{"formula": "Sb(0001)/MgBr2(0001)", "xc": "ML-r²SCAN+rVV10 with HSE06 band edges", "remark": "this method failed a lab check", "n-type Schottky barrier height [eV]": 1.72}
{"formula": "Bi2Ru2O7(110)/K2Te(110), fit 3", "xc": "ML-r²SCAN+rVV10 with HSE06 band edges", "remark": "this method failed a lab check", "n-type Schottky barrier height [eV]": 1.49}
{"formula": "Ag3Sn(100)/Na2O(111), fit 2", "xc": "ML-r²SCAN+rVV10 with HSE06 band edges", "remark": "this method failed a lab check", "n-type Schottky barrier height [eV]": 2.48}
{"formula": "LaPb3(100)/LuVO4(100)", "xc": "ML-r²SCAN+rVV10 with HSE06 band edges", "remark": "this method failed a lab check", "n-type Schottky barrier height [eV]": 0.33}
{"formula": "InTe(100)/NiF2(101)", "xc": "ML-r²SCAN+rVV10 with HSE06 band edges", "remark": "this method failed a lab check", "n-type Schottky barrier height [eV]": 2.43}
{"formula": "MgPd(100)/cubic LaAlO3(110)", "xc": "ML-r²SCAN+rVV10 with HSE06 band edges", "remark": "this method failed a lab check", "n-type Schottky barrier height [eV]": 0.93}
{"formula": "body-centered cubic W(110)/As2Se3(010)", "xc": "ML-r²SCAN+rVV10 with HSE06 band edges", "remark": "this method failed a lab check", "n-type Schottky barrier height [eV]": 1.31}
{"formula": "Co2MnSi(211)/KErTe2(10-14)", "xc": "ML-r²SCAN+rVV10 with HSE06 band edges", "remark": "this method failed a lab check; 4f levels left out", "n-type Schottky barrier height [eV]": 0.54}
{"formula": "hexagonal C(0001)/InN(10-10)", "xc": "ML-r²SCAN+rVV10 with HSE06 band edges", "remark": "this method failed a lab check", "n-type Schottky barrier height [eV]": -0.36}
{"formula": "LaZn(111)/CaI2(0001), fit 2", "xc": "ML-r²SCAN+rVV10 with HSE06 band edges", "remark": "this method failed a lab check", "n-type Schottky barrier height [eV]": 0.37}
{"formula": "LaH2(111)/ε-GaSe(0001)", "xc": "ML-r²SCAN+rVV10 with HSE06 band edges", "remark": "this method failed a lab check", "n-type Schottky barrier height [eV]": 0.32}
{"formula": "V2C(010)/Mg2PN3(100)", "xc": "ML-r²SCAN+rVV10 with HSE06 band edges", "remark": "this method failed a lab check", "n-type Schottky barrier height [eV]": 2.31}
{"formula": "PtCoO2(01-12)/Bi2Te2Se(0001)", "xc": "ML-r²SCAN+rVV10 with HSE06 band edges", "remark": "this method failed a lab check", "n-type Schottky barrier height [eV]": -0.63}
{"formula": "Ru(0001)/ZnSe2(100)", "xc": "ML-r²SCAN+rVV10 with HSE06 band edges", "remark": "this method failed a lab check", "n-type Schottky barrier height [eV]": 1.40}
{"formula": "TaN(10-11) [P-62m]/MgSiAs2(110)", "xc": "ML-r²SCAN+rVV10 with HSE06 band edges", "remark": "this method failed a lab check", "n-type Schottky barrier height [eV]": 0.74}
{"formula": "Fm-3m LaMg3(111) on R-3m LaCuO2(01-12)", "xc": "ML-r²SCAN+rVV10 with HSE06 band edges", "remark": "this method failed a lab check", "n-type Schottky barrier height [eV]": 0.72}